Values estimated by a neural network for materials that may not exist:

Calculations on orthorhombic V2BaO4 (space group No. 57) with ML-r²SCAN+SOC yield a conduction-band spin-splitting coefficient α of 0.0000 eV Å.
Calculations on triclinic ordered SbIn0.5Ga0.5Se0.5S1.5 (space group No. 1) with ML-r²SCAN+SOC yield a conduction-band spin-splitting coefficient α of 0.4930 eV Å.
With ML-r²SCAN+SOC, we obtain for monoclinic Tl4GeO3N2H4 (space group No. 7) a conduction-band spin-splitting coefficient α of 0.2004 eV Å.
With ML-r²SCAN+SOC, we obtain for Sr6GdFeI4O7 (space group Pnma) a conduction-band spin-splitting coefficient α of 0.0000 eV Å.
Calculations on monoclinic C6H8ClAgN2 (space group No. 15) with ML-r²SCAN+SOC yield a conduction-band spin-splitting coefficient α of 0.0000 eV Å.
Calculations on triclinic C8H6AgI3O2S4 (space group No. 2) with ML-r²SCAN+SOC yield a conduction-band spin-splitting coefficient α of 0.0000 eV Å.
With ML-r²SCAN+SOC, we obtain for triclinic C10H8Cl3RhS (space group No. 2) a conduction-band spin-splitting coefficient α of 0.0000 eV Å.
With ML-r²SCAN+SOC, we obtain for Al2GaTeH7 (space group C2/c) a conduction-band spin-splitting coefficient α of 0.0000 eV Å.